ML estimates for known or invented materials (not calculations):

monolayer PtS2 on Y(0001) was studied in ML-r2SCAN+rVV10, where its unrelaxed work of separation equals 4.60 J/m².
Within ML-r2SCAN+rVV10, the Sn(100)/single-layer h-BN junction is found to have a unrelaxed work of separation of 0.30 J/m².
the ZrSiSe/single-layer ZrNCl junction was studied in ML-r2SCAN+rVV10, where its unrelaxed work of separation equals 0.23 J/m².
the Cd(0001)/single-layer α-In2Se3 (octahedral In down) junction was studied in ML-r2SCAN+rVV10, where its unrelaxed work of separation equals 0.55 J/m².
monolayer ZrS3 on TiN(100) was studied in ML-r2SCAN+rVV10, where its unrelaxed work of separation equals 1.31 J/m².
the NbN(100)/single-layer SnS2 junction was studied in ML-r2SCAN+rVV10, where its unrelaxed work of separation equals 2.91 J/m².
Within ML-r2SCAN+rVV10, monolayer MoSSe (Se side down) on Ni(100) is found to have a unrelaxed work of separation of 1.45 J/m².
the MoSi2(110)/single-layer α-In2Se3 (tetrahedral In down) junction was studied in ML-r2SCAN+rVV10, where its unrelaxed work of separation equals 1.41 J/m².
Within ML-r2SCAN+rVV10, monolayer ZrSe2 on Cd(10-10) is found to have a unrelaxed work of separation of 0.50 J/m².
monolayer TiS3 on Ir(111) was studied in ML-r2SCAN+rVV10, where its unrelaxed work of separation equals 2.11 J/m².
the MoSi2(110)/single-layer MoSe2 junction was studied in ML-r2SCAN+rVV10, where its unrelaxed work of separation equals 0.78 J/m².
the Pd(100)/single-layer ZrNCl junction was studied in ML-r2SCAN+rVV10, where its unrelaxed work of separation equals 0.57 J/m².
Within ML-r2SCAN+rVV10, the TiSe2/single-layer MoSSe (Se side down) junction is found to have a unrelaxed work of separation of 0.28 J/m².
the Al(110)/single-layer TiS3 junction was studied in ML-r2SCAN+rVV10, where its unrelaxed work of separation equals 2.09 J/m².
Within ML-r2SCAN+rVV10, the Cu(100)/single-layer ZrS2 junction is found to have a unrelaxed work of separation of 1.27 J/m².
Within ML-r2SCAN+rVV10, the Pt(111)/single-layer PdSe2 junction is found to have a unrelaxed work of separation of 1.78 J/m².
Within ML-r2SCAN+rVV10, the NiSi2(111)/single-layer Sb2Te3 junction is found to have a unrelaxed work of separation of 0.59 J/m².
the PtTe/single-layer h-BN junction was studied in ML-r2SCAN+rVV10, where its unrelaxed work of separation equals 0.26 J/m².
the 1T-TaS2/single-layer phosphorene junction was studied in ML-r2SCAN+rVV10, where its unrelaxed work of separation equals 0.31 J/m².
monolayer ZrSe2 on Nb(110) was studied in ML-r2SCAN+rVV10, where its unrelaxed work of separation equals 2.16 J/m².
Within ML-r2SCAN+rVV10, the Td-WTe2/single-layer arsenene junction is found to have a unrelaxed work of separation of 0.26 J/m².
Within ML-r2SCAN+rVV10, the CuZn(110)/single-layer GeSe junction is found to have a unrelaxed work of separation of 1.12 J/m².
Within ML-r2SCAN+rVV10, the In(101)/single-layer GaTe junction is found to have a unrelaxed work of separation of 0.34 J/m².
the VS2/single-layer SnSe2 junction was studied in ML-r2SCAN+rVV10, where its unrelaxed work of separation equals 0.26 J/m².
the Ga(010)/single-layer α-In2Se3 (octahedral In down) junction was studied in ML-r2SCAN+rVV10, where its unrelaxed work of separation equals 1.82 J/m².
Within ML-r2SCAN+rVV10, the Re(10-10)/single-layer Sb2Te3 junction is found to have a unrelaxed work of separation of 3.46 J/m².
Within ML-r2SCAN+rVV10, the PdBi2/single-layer SnSe junction is found to have a unrelaxed work of separation of 0.46 J/m².
Within ML-r2SCAN+rVV10, the Rh(100)/single-layer Bi2Se3 junction is found to have a unrelaxed work of separation of 3.67 J/m².
the Pd(110)/single-layer HfSe2 junction was studied in ML-r2SCAN+rVV10, where its unrelaxed work of separation equals 1.41 J/m².
Within ML-r2SCAN+rVV10, monolayer BiOCl on Rh(100) is found to have a unrelaxed work of separation of 0.77 J/m².
monolayer Bi2Te3 on Cd(0001) was studied in ML-r2SCAN+rVV10, where its unrelaxed work of separation equals 0.47 J/m².
the NbN(100)/single-layer ZrS3 junction was studied in ML-r2SCAN+rVV10, where its unrelaxed work of separation equals 2.65 J/m².